Values estimated by a neural network for possibly hypothetical materials (not first-principles results)

1. Fe4LaSi2 (Pnnm, #58), single Fe ↔ Si site swap, charge: 0: ML-DFT-r2SCAN antisite pair formation energy (nearby sites) 1.4 eV